Calculated results with some random noise added

| formula | system | method | stabilization energy of the pair in Al_Sn(0) + Al_Sn(0) → Al_Sn–Al_Sn(0) [eV] |
|---|---|---|---|
| rutile SnO2 | complex of Al replacing a Sn atom and an Al atom occupying a Sn site | approximate HSE06 | 0.27 |